Calculated results with some random noise added

approximate HSE06 run on alpha-quartz silica, Ga_Si-Ga_Si (remark: the host may rearrange around Ga_Si–Ga_Si(+1)) finished: (0/+) charge transition level above the VBM = 0.06 eV
approximate HSE06 run on wurtzite GaN (space group P63mc), C on Ga's site next to Mn on Ga's site finished: (+/2+) charge transition level above the VBM = 0.78 eV
approximate HSE06 run on baddeleyite (zirconium dioxide), Cl_O-Nb_Zr finished: (0/+) charge transition level above the VBM = 4.2 eV
approximate HSE06 run on bixbyite In2O3 (space group Ia-3), vacancy of O next to interstitial H (remark: the atom fills the vacancy) finished: (+/3+) charge transition level above the VBM = 1.8 eV
approximate HSE06 run on h-BN (space group P63/mmc), C on B's site next to Si on B's site finished: (+/2+) charge transition level above the VBM = 2.62 eV
approximate HSE06 run on monoclinic hafnia, Ti_Hf-N_i (remark: Ti_Hf–N_i can rearrange into a lower defect) finished: (-/+) charge transition level above the VBM = 2.35 eV
approximate HSE06 run on hafnon (hafnium silicate), La_Hf-N_O (remark: La_Hf–N_O(+4) may not be converged; the host may rearrange around La_Hf–N_O(+3); the host may rearrange around La_Hf–N_O(+4)) finished: (3+/4+) charge transition level above the VBM = 0.56 eV
approximate HSE06 run on θ-Al2O3 (space group C2/m), Si on Al's site next to a vacancy of O (remark: Si_Al–v_O(-4) can rearrange into a lower defect; some electrons of Si_Al–v_O(-4) may be the host's own; Si_Al–v_O(-4) may not be converged) finished: (4-/-) charge transition level above the VBM = 6.72 eV
approximate HSE06 run on 4H-silicon carbide, C_Si-N_i (remark: the host may rearrange around C_Si–N_i(+3); C_Si–N_i(+2) can rearrange into a lower defect; the host may rearrange around C_Si–N_i(+2); C_Si–N_i can rearrange into a lower defect) finished: (2+/3+) charge transition level above the VBM = 0.31 eV
approximate HSE06 run on gallium phosphide (GaP), Zn_Ga-v_Ga (remark: the host may rearrange around Zn_Ga–v_Ga(-2); Zn_Ga–v_Ga can rearrange into a lower defect) finished: (3-/2-) charge transition level above the VBM = 1.02 eV
approximate HSE06 run on diamond (carbon), P_C-S_C finished: (-/+) charge transition level above the VBM = 4 eV
approximate HSE06 run on cuprite (copper(I) oxide), N_O finished: (-/0) charge transition level above the VBM = 0.62 eV
approximate HSE06 run on aluminum nitride (AlN), Li_Al-Li_Al (remark: Li_Al–Li_Al can rearrange into a lower defect) finished: (2-/-) charge transition level above the VBM = 1.33 eV
approximate HSE06 run on silicon (Si), Au_Si-Mn_i finished: (-/0) charge transition level above the VBM = 1.05 eV
approximate HSE06 run on rutile titanium dioxide, Nb_Ti-v_Ti (remark: sensitive to the host's soft mode; the host may rearrange around Nb_Ti–v_Ti(+1)) finished: (3-/+) charge transition level above the VBM = 1.26 eV
approximate HSE06 run on wurtzite BeO (space group P63mc), vacancy of O next to interstitial H (remark: the atom fills the vacancy) finished: (+/3+) charge transition level above the VBM = 1.41 eV
approximate HSE06 run on hexagonal lanthana, Ge_La-N_O (remark: Ge_La–N_O(+8) may not be converged; Ge_La–N_O(+6) may not be converged) finished: (6+/8+) charge transition level above the VBM = 0.1 eV
approximate HSE06 run on ordered Hf0.5Zr0.5O2 (space group Pc), Ga_Hf-Sr_Hf, ordered arrangement of the alloy atoms (remark: the host may rearrange around Ga_Hf–Sr_Hf(-1)) finished: (3-/-) charge transition level above the VBM = 1.51 eV
approximate HSE06 run on gallium arsenide (GaAs), B_Ga-v_As (remark: B_Ga–v_As can rearrange into a lower defect) finished: (+/3+) charge transition level above the VBM = 0.35 eV
approximate HSE06 run on tetragonal tin monoxide, Ga_Sn-Ga_Sn finished: (2-/0) charge transition level above the VBM = 0.5 eV
approximate HSE06 run on zinc oxide (ZnO), Li_Zn-S_O (remark: Li_Zn–S_O(+3) has rearranged away from the named sites; Li_Zn–S_O(+3) may not be converged) finished: (+/3+) charge transition level above the VBM = 1.09 eV